Surrogate-model predictions

Ru2B3 (10-10) with an Au (110) overlayer by surrogate r2SCAN+rVV10 -> work of separation (WoS) 3 J/m2
Xe (100) with a FeAl3Si2 (001) overlayer by surrogate r2SCAN+rVV10 (remark: this method failed a lab check: work of separation) -> work of separation (WoS) 0.2 J/m2
Mo2B (211) with a Ca (100) overlayer by surrogate r2SCAN+rVV10 -> work of separation (WoS) 2.3 J/m2
AgBr (111) with a CaMg2Sb2 (0001) overlayer by surrogate r2SCAN+rVV10 -> work of separation (WoS) 1 J/m2